Predictions of a model fitted to DFT for materials that may not exist (not simulated directly).

Co1 Cs2 Cu1 H6 (#5)
functional: ML-r2SCAN
m_e*: 1.18 m_0

H3 Li1 Mg1 (#148)
functional: ML-r2SCAN
m_e*: 0.50 m_0